Machine-learning estimates, not calculations

Formula	Space group	System	Functional	Result
rutile SnO2	-	Ta_int(+2)	estimated HSE06	kinetic barrier to long-range diffusion 1.3 eV
SnO	P4/nmm	migration of interstitial As, tetragonal, charge +3	estimated r2SCAN	long-range migration barrier 1.15 eV
AlAs	-	Co_int(0), zinc-blende	estimated HSE06	rate-limiting migration barrier 0.39 eV
MoS2	P63/mmc	interstitial H atoms in charge state +1, bulk 2H	ML-HSE06	migration enthalpy 0.56 eV
GaP	F-43m	interstitially diffusing Au in the -1 charge state, zinc-blende	ML-estimated r2SCAN	long-range migration barrier 0.68 eV
Y2O3	-	Bi(i) carrying total charge +1, bixbyite	ML-r2SCAN	migration energy 1.2 eV
LaAlO3	R-3c	Ge on interstitial sites carrying total charge +2, rhombohedral	ML-HSE06	hopping barrier for long-range diffusion 1.45 eV
LiTaO3	R3c	+2 state of diffusing Hf interstitials, rhombohedral	estimated r2SCAN	migration enthalpy 2.05 eV